* glassy SiO2–Sc2O3–Ta2O5 (67.5 mol% SiO2, 23.2 mol% Sc2O3, 9.3 mol% Ta2O5): ML-DFT-HSE06 (remark: a learned potential made the glass) estimated band gap including tail states 5.3 eV